Estimated by a model fitted to DFT

1. hexagonal Zr(0001) on top of cubic C(111): ML-estimated r²SCAN+rVV10 (remark: this method failed a lab check: work of separation) interfacial work of separation 5.76 J m-2
2. Sr(111) deposited on YVO4(100): ML-estimated r²SCAN+rVV10 (remark: this method failed a lab check: a work of adhesion's change between two substrates) interfacial work of separation 1.34 J m-2
3. orthorhombic Sb2Se3(101) on top of tetragonal BaTiO3(110): ML-estimated r²SCAN+rVV10 interfacial work of separation 0.54 J m-2
4. F-43m InP(100) on Pa-3 PtAs2(100): ML-estimated r²SCAN+rVV10 interfacial work of separation 1.79 J m-2